ruthenium(10-10)/1L-SnS2
functional: ML-r2SCAN+rVV10 with HSE06 band edges
remark: this method failed a lab check
Schottky barrier height for electrons: 0.8 eV

europium on top of germanium(111)
functional: ML-DFT-r2SCAN
interfacial energy σ: -2.1 J m-2

AlIn3Ag4Te8 [P42/mmc], (100) surface
functional: an ML model of the study of adsorption in HSE06 (starting from r2SCAN's structures)
E_ads(H) from HSE06: 0.3 eV

amorphous SiO2/HfO2 with a mixed-oxide dipole layer (50% Be, 50% Sr)
functional: ML-DFT-r2SCAN
remark: a learned potential made the glass; this method failed a lab check; the HfO2 is largely crystalline
V_t shift: -0.66 V